Estimated by a model fitted to DFT

Task: estimate the estimated HSE06 result for Zr on Si's site next to interstitial Cr in β-Si3N4 (remark: shallow levels aren't counted).
Answer: ε(+1/0) referenced to the valence band edge 3.16 eV

Task: estimate the surrogate HSE06 result for the Se_O-V_Y pair in bixbyite Y2O3 (remark: shallow levels aren't counted).
Answer: energy of the +2/+1 transition above the valence band top 1.37 eV

Task: estimate the ML-predicted r2SCAN result for Zr atom at an interstitial site in the +2 charge state in InP (zinc-blende).
Answer: migration barrier 1.5 eV

Q: What does ML-predicted HSE06 give for the N_S-Zn_Mo pair in bulk 2H-MoS2?
A: The defect-pair binding energy for N_S(0) + Zn_Mo(0) → N_S–Zn_Mo(0) is 0.32 eV.

Task: estimate the ML-HSE06 result for a nearest-neighbor pair of Mo substituting for Al and an I_N substitution in wurtzite AlN in P63mc.
Answer: binding energy (positive if they attract) (I_N(+2) + Mo_Al(+1) → I_N–Mo_Al(+3)) -0.7 eV

Q: What does estimated HSE06 give for the K_Sn substitutional defect as a nearest neighbour of Se at a site normally held by O in rutile SnO2?
A: The neutral-state association energy is 3.26 eV.

Q: What does ML-HSE06 give for a nearest-neighbor pair of a C interstitial and a missing Si atom in diamond cubic Si in Fd-3m (remark: shallow levels aren't counted)?
A: The 0/-1 level, VBM-referenced is 0.93 eV.

Q: What does estimated HSE06 give for a complex of an empty O lattice site and Mo substituting for Sr at nearest-neighbour separation in antiferrodistortive SrTiO3?
A: The binding energy (positive if they attract) (Mo_Sr(+3) + v_O(+2) → Mo_Sr–v_O(+5)) is 0.01 eV.

Q: What does surrogate HSE06 give for Sn(i) in the 0 charge state in wurtzite ZnO?
A: The migration barrier is 0.92 eV.

Q: What does ML-estimated HSE06 give for Sr on In's site next to interstitial Cl in bixbyite In2O3 (remark: shallow levels aren't counted)?
A: The +2/+1 thermodynamic level below the CBM is 2.39 eV.

Q: What does ML-estimated HSE06 give for a complex of arsenic in place of one gallium atom and zinc substituting for gallium in monoclinic Ga2O3 (remark: shallow levels aren't counted)?
A: The position of the +2/+1 level above the VBM is 0.32 eV.

Q: What does surrogate r2SCAN give for La on the Cd site paired with a Cd vacancy in the -1 charge state in zinc-blende CdTe?
A: The activation energy for migration is 1.45 eV.

Q: What does estimated HSE06 give for Ge on Ga's site next to Te on Sb's site in zinc-blende GaSb?
A: The binding energy (positive if they attract) (Ge_Ga(+1) + Te_Sb(+1) → Ge_Ga–Te_Sb(+2)) is -0.35 eV.

Q: What does ML-HSE06 give for the 1NN complex of N at a site normally held by O with K at an interstitial site in monoclinic HfO2?
A: The binding energy of the +2 complex is 0.07 eV.

Task: estimate the ML-HSE06 result for a Si_Hf substitution paired with an extra, interstitial Cu atom in Hf0.5Zr0.5O2 in hafnia's polar orthorhombic form, with Hf and Zr in alternate (001) planes.
Answer: binding energy when E_F lies at mid-gap 1 eV

Q: What does ML-r2SCAN give for S-site As with an adjacent S vacancy in charge state +3 in zinc-blende ZnS?
A: The rate-limiting migration barrier is 1.69 eV.